ML-DFT (r2SCAN) predicts that MgSnSe<sub>2</sub> (#166) has an effective mass of electrons of 0.24 m_0. ML-r²SCAN+rVV10 predicts that CsCu<sub>2</sub>BrCl<sub>2</sub> (#11) has an effective mass of electrons of 0.4 m_0.